ML estimates:

ML-HSE06 run on Au2Ga2Te3Se (C2), C on Se's site (remark: further charges may be stable) finished: transition level above valence band (0/-1) = 0.14 eV
ML-r²SCAN and r²SCAN+rVV10 run on Sn7ZnAt16 (Pmc21) finished: electronic permittivity = 8.6
ML-r²SCAN+U run on VY3O6 (R-3) finished: bulk modulus = 156 GPa
an ML model of a dielectric-dependent hybrid with spin–orbit coupling run on NaTa0.25Sb0.75O3–CaTiO3 heterointerface, coherently strained to (001)-oriented SrTiO3 (remark: this method failed a lab check) finished: hole barrier from the first layer into the second = -0.82 eV
ML-HSEsol run on LiGe3N4 (Pbca) finished: estimated band gap = 4.01 eV
ML-r²SCAN with HSE06 band edges run on AlAs (001) contacted by RhBi (remark: this method failed a lab check) finished: electron barrier = 0.97 eV
ML-HSE06 run on Ni2AgHo2S5 (C2) finished: formation energy = -1.32 eV per atom
ML-r²SCAN run on β-Ga2O3 (100) contacted by MgRh finished: interface energy = -1.41 J/m²
ML-r²SCAN+rVV10 run on amorphous W64Zr28As8 oxide (remark: a learned potential made the glass) finished: Young's modulus = 46.4 GPa
ML-r²SCAN+rVV10 run on C12H12N2O2Mo2 (P-1) finished: hole mass = 12.2 m_e
ML-r²SCAN run on CuIn3Pd2 (P4/mmm) finished: shear modulus = 30.1 GPa
ML-r²SCAN+rVV10 run on Ti (0001)/ML MoSSe (S side down) finished: unrelaxed work of separation = 3.07 J/m²
ML-r²SCAN run on InAs (001) contacted by Y5Ge3 finished: interface energy = -1.01 J/m²
ML-r²SCAN+rVV10 run on BiPd2La2 (P4/mbm), (100) slab finished: work function = 3.62 eV
ML-r²SCAN+rVV10 run on Imma MgB7 (011) deposited on I4/mmm SnF4 (001), coincidence cell 2 (remark: this method failed a lab check) finished: work of separation = 1.55 J/m²
an ML model of a dielectric-dependent hybrid with spin–orbit coupling run on BiGaO3–SrZr0.5Sn0.5O3 heterointerface, coherently strained to (001)-oriented Ba0.5Pb0.5ZrO3 (remark: this method failed a lab check) finished: hole barrier from the first layer into the second = 1.34 eV
ML-r²SCAN+rVV10 with HSE06 band edges run on P21/m TaSe3 (001) contact on Pnma YScO3 (001) (remark: this method failed a lab check) finished: electron barrier = 4.30 eV
ML-r²SCAN+rVV10 run on a-Ta0.81Zr0.19O2.41 (remark: a learned potential made the glass) finished: formation energy = -3.13 eV/atom
ML-r²SCAN run on amorphous La52Si38Ta10 oxide (remark: a learned potential made the glass) finished: estimated gap with tail states = 4.36 eV
ML-r²SCAN run on BaPaTaO6 (P-31c), (0001) surface finished: surface energy = 0.65 J/m²
ML-r²SCAN run on α-Ga2O3 (0001) contacted by LaSi finished: interface energy = -4.50 J/m²
ML-r²SCAN run on RhNa2F6 (P-31m) finished: hole mass = 17.3 m_e
ML-r²SCAN+rVV10 with HSE06 band edges run on P21 HfZrO4 (10-2) [ferroelectric hafnia (210)]/Pn-3m Cu2O (110) stack, coincidence cell 2 finished: valence offset (film less substrate) = -2.63 eV
ML-r²SCAN run on Hf3As4 (I-43d) finished: plasma energy in r2SCAN = 1.58 eV